Estimates for ideal, clean interfaces

estimated r²SCAN+rVV10 gives rhombohedral NaRhO2(10-14) on top of cubic TbNiSb(110) a work of separation (WoS) of 2.22 J m⁻².
estimated r²SCAN+rVV10 gives marcasite-type NiSb2(010) on top of cubic ZrB12(100) a work of separation (WoS) of 1.5 J m⁻².
estimated r²SCAN+rVV10 gives orthorhombic Ni3B(010) on top of cubic FeNi3(111) a work of separation (WoS) of 4.96 J m⁻².
estimated r²SCAN+rVV10 predicts that trigonal BaMg2Sb2(10-11) on top of orthorhombic BaZnF4(110) has a work of separation (WoS) of 0.88 J m⁻².